Surrogate-model predictions

Q: What does ML-estimated r2SCAN+rVV10 give for P63/mmc PdTe(0001) on Cmc21 Ag2GeS3(100) (remark: this method failed a lab check: work of separation)?
A: The work of separation is 0.71 J/m².

Task: estimate the ML-estimated r2SCAN+rVV10 result for hexagonal Co (10-10)/cubic MgAg (110).
Answer: work of separation 2.77 J/m²